Estimates, from a fitted model

# ML-estimated modulus of elasticity [GPa]; ML-estimated thermal conductivity κ [W/(cm K)]; ML-estimated energy of formation [eV/atom]; ML-estimated Debye temperature [K]
Cu₀.₄₄Ta₀.₄₈V₀.₀₈O₀.₉₅S₀.₀₅: 190 0.0196 -2.0 348
Ti0.61Bi0.39S1.893: 58 0.0145 -1.0 249
Ta0.7239Cr0.0381B2: 523 0.366 -0.60 679
GdAl1.37Si0.63: 130 0.086 -0.67 359
Er₂Ce₂Yb₂Ge₆O₂₁: 150 0.0314 -2.9 420
Hf₀.₆Nb₀.₄B₂: 552 0.92 -1.0 739
Ti₅Ni₄Al: 130 0.165 -0.40 370
PrNi₂B₂N: 210 0.245 -0.72 467
B5.9Pd0.1Si: 180 0.302 0.16 782
Ti₀.₃₉W₀.₆₁C: 514 0.314 -0.50 638
C0.9Sn0.1N0.935: 59 0.152 0.48 430
Ti₀.₈₅Te₀.₁₅Ni₁.₀₂₄Sn: 160 0.056 -0.54 381
Ti₂Hf₃Mg₂N₃: 240 0.198 -1.2 436
Gd₃Ga₁₃Ni₄: 130 0.223 -0.56 314
Co₂W: 340 0.191 -0.02 438
CMo: 546 1.30 -0.19 756
SnGeI: 36 0.0128 -0.23 169
ZrTiGeN: 250 0.244 -1.3 482
Bi₂LaMg₂: 64 0.0404 -0.67 217
AlBTa: 340 0.358 -0.52 509
Nd₂Fe₁₂.₃₄Cr₄.₆₆C₀.₇₁: 170 0.0365 -0.03 374
Ti₂TlC: 210 0.411 -0.65 433
Sc₁.₁₉Mn₁.₈₁: 120 0.067 -0.20 391
I4/mcm Pt5SiB2: 170 0.162 -0.39 241